Estimated by a model fitted to DFT

* YbHg(110)/Ti<sub>9</sub>Se<sub>2</sub>(010) interface: surrogate r2SCAN+rVV10 work of separation W<sub>sep</sub> 1.9 J m-2
* Fm-3m TaN(100) on Pm-3m Ni3Ge(100): surrogate r2SCAN+rVV10 work of separation W<sub>sep</sub> 3.8 J m-2
* I4/mmm ZrAl3(001) on Pnma CoB(210): surrogate r2SCAN+rVV10 work of separation W<sub>sep</sub> 3.91 J m-2
* TmMg(110)/Th<sub>3</sub>Sb<sub>4</sub>(110) interface: surrogate r2SCAN+rVV10 (remark: this method failed a lab check: work of separation) work of separation W<sub>sep</sub> 1.76 J m-2
* TiGe<sub>2</sub>(111)/Nb<sub>3</sub>B<sub>2</sub>(100) interface: surrogate r2SCAN+rVV10 work of separation W<sub>sep</sub> 3.79 J m-2
* O-terminated PtCoO<sub>2</sub>(01−11)/Ta(110) interface: surrogate r2SCAN+rVV10 (remark: this method has passed no lab check, and failed one on pairs that react) work of separation W<sub>sep</sub> 4.49 J m-2
* HfN(110)/Pb(001) interface: surrogate r2SCAN+rVV10 (remark: this method has passed no lab check, and failed one on pairs that react) work of separation W<sub>sep</sub> 1.92 J m-2
* Fm-3m Ba2MgWO6(100) on Cmme Pb2OClF(010): surrogate r2SCAN+rVV10 work of separation W<sub>sep</sub> 0.53 J m-2
* Fm-3m ThGe(100) on P63/mmc Hf(10-10): surrogate r2SCAN+rVV10 work of separation W<sub>sep</sub> 2.77 J m-2
* Ga<sub>3</sub>PO<sub>7</sub>(11-20)/CaO<sub>2</sub>(001) interface: surrogate r2SCAN+rVV10 work of separation W<sub>sep</sub> 1.49 J m-2
* C2/m NbSb2(001) on Pnma TiSi(110): surrogate r2SCAN+rVV10 work of separation W<sub>sep</sub> 2.95 J m-2
* CoSi<sub>2</sub>(111)/As(0001) interface: surrogate r2SCAN+rVV10 work of separation W<sub>sep</sub> 1.17 J m-2
* P4132 Mo3Al2C(100) on Fm-3m PbS(100): surrogate r2SCAN+rVV10 (remark: this method failed a lab check: work of separation) work of separation W<sub>sep</sub> 1.78 J m-2
* Ti<sub>3</sub>AlN(110)/Ag<sub>2</sub>F(10-10) interface: surrogate r2SCAN+rVV10 work of separation W<sub>sep</sub> 3.97 J m-2
* Ni<sub>3</sub>Si(111)/Au(100) interface: surrogate r2SCAN+rVV10 work of separation W<sub>sep</sub> 3.02 J m-2
* Ni<sub>2</sub>Si(100)/NbPd<sub>3</sub>(001) interface: surrogate r2SCAN+rVV10 work of separation W<sub>sep</sub> 4.19 J m-2
* Hf<sub>5</sub>Te<sub>4</sub>(110)/CaZn<sub>2</sub>P<sub>2</sub>(10-11) interface: surrogate r2SCAN+rVV10 (remark: this method failed a lab check: work of separation) work of separation W<sub>sep</sub> 0.86 J m-2
* Pm-3m FeNi3(110) on C2/c Pd5B2(100): surrogate r2SCAN+rVV10 work of separation W<sub>sep</sub> 3.55 J m-2
* LuIr<sub>2</sub>(100)/NiSi(001) interface: surrogate r2SCAN+rVV10 work of separation W<sub>sep</sub> 4.59 J m-2
* NaHoS<sub>2</sub>(0001)/Sb<sub>2</sub>TeSe<sub>2</sub>(0001) interface: surrogate r2SCAN+rVV10 work of separation W<sub>sep</sub> 0.3 J m-2
* LaRh(010)/hexagonal CdS(10-10) interface: surrogate r2SCAN+rVV10 (remark: this method failed a lab check: work of separation) work of separation W<sub>sep</sub> 1.66 J m-2
* BeS(110)/HgF<sub>2</sub>(110) interface: surrogate r2SCAN+rVV10 work of separation W<sub>sep</sub> 1.84 J m-2
* Ni<sub>3</sub>Se<sub>2</sub>(10-11)/NiSb(10-11) interface: surrogate r2SCAN+rVV10 work of separation W<sub>sep</sub> 1.6 J m-2
* YIr<sub>2</sub>(110)/LaRhO<sub>3</sub>(100) interface: surrogate r2SCAN+rVV10 (remark: this method failed a lab check: work of separation) work of separation W<sub>sep</sub> 3.36 J m-2